Surrogate-model predictions

Compound & Functional & Remark & Interfacial work of separation [J/m^2] \\
\hline
Fm-3m NiSi2(111) on P-3m1 Ge2Sb2Te5(0001) & estimated r2SCAN+rVV10 & this method failed a lab check: work of separation & 0.48 \\
YbSi₂(11-20) on top of Cd(0001) & estimated r2SCAN+rVV10 & - & 1.02 \\